Machine-learning estimates, not calculations

According to ML-estimated HSE06, the palladium-iron pair (Pd(Si)–Fe(i)) in diamond cubic Si (Fd-3m, cubic) has a binding energy (positive means attraction) for Pd(Si)′ + Fe(i)^{×} -> (Pd(Si)–Fe(i))′ of 0.88 eV.
According to estimated HSE06, the nitrogen-vacancy pair (NO–VO) in ferroelectric orthorhombic HfO2 has a binding energy (positive means attraction) for N(O)′ + V(O)^{•} -> (N(O)–V(O))^{×} of 0.42 eV.
At the surrogate HSE06 level, the beryllium-potassium pair (BeSn–KSn) in α-SnO (P4/nmm, tetragonal) shows a binding energy (positive means attraction) for Be(Sn)^{×} + K(Sn)′ + h⁺ -> (Be(Sn)–K(Sn))^{×} of 0.83 eV.
At the estimated HSE06 level, O on As's site next to interstitial H in CuAu-I ordered InGaAs2 (P-4m2) (an ordered alloy) shows a binding energy (positive means attraction) for O(As)^{•} + H(i)^{•} -> (O(As)–H(i))^{••} of 0.51 eV.
At the ML-estimated HSE06 level, the phosphorus-strontium pair (PAl–SrLa) in rhombohedral perovskite LaAlO3 shows a binding energy (positive means attraction) for P(Al)^{×} + Sr(La)′ -> (P(Al)–Sr(La))′ of 0.12 eV.
According to estimated HSE06, the gallium-hydrogen pair (Ga(i)–H(i)) in wurtzite GaN has a binding energy (positive means attraction) for Ga(i)^{•} + H(i)′ -> (Ga(i)–H(i))^{×} of 1.77 eV.
According to surrogate HSE06, the oxygen-potassium pair (O(C)–K(i)) in 3C-SiC has a binding energy (positive means attraction) for neutral pair from neutral constituents of -0.02 eV.
At the ML-HSE06 level, the molybdenum-lithium pair (Mo(Ga)–Li(i)) in monoclinic Ga2O3 shows a binding energy (positive means attraction) for Mo(Ga)^{••} + Li(i)^{•} -> (Mo(Ga)–Li(i))^{•••} of -0.71 eV.
According to estimated HSE06, the hafnium-sulfur pair (HfAl–SO) in theta-Al2O3 (C2/m, monoclinic) has a binding energy (positive means attraction) for Hf(Al)^{•} + S(O)^{×} -> (Hf(Al)–S(O))^{•} of -0.09 eV.
According to estimated HSE06, the rhenium-tin pair (ReSi–SnSi) in β-Si3N4 has a binding energy (positive means attraction) for Fermi level at the valence band maximum of 0.03 eV.
According to ML-HSE06, the cadmium-cobalt pair (Cd(In)–Co(i)) in zincblende InP has a binding energy (positive means attraction) for Fermi level at the valence band maximum of 0.82 eV.
At the ML-predicted HSE06 level, Y on Si's site next to interstitial K in alpha-quartz SiO2 (P3221) shows a binding energy (positive means attraction) for Y(Si)′ + K(i)^{•} -> (Y(Si)–K(i))^{×} of 1.43 eV.
According to ML-predicted HSE06, the carbon-sodium pair (C(i)–Na(i)) in tungstenite (WS2) (P63/mmc, hexagonal) has a binding energy (positive means attraction) for Fermi level at the valence band maximum of -0.54 eV.
At the ML-predicted HSE06 level, the silver-fluorine pair (Ag(Zr)–F(i)) in zircon-type ZrSiO4 shows a binding energy (positive means attraction) for Ag(Zr)′′′ + F(i)′ -> (Ag(Zr)–F(i))′′′′ of -0.78 eV.
According to ML-estimated HSE06, the oxygen-iron pair (O(C)–Fe(i)) in cubic diamond (C) has a binding energy (positive means attraction) for O(C)′ + Fe(i)^{×} -> (O(C)–Fe(i))′ of 4.92 eV.
At the ML-HSE06 level, Ba on Hf's site next to interstitial vanadium (V, which isn't a vacancy) in HfSiO4 (I41/amd) shows a binding energy (positive means attraction) for Ba(Hf)′ + vanadium(i)^{•••} -> (Ba(Hf)–vanadium(i))^{••} of 2.03 eV.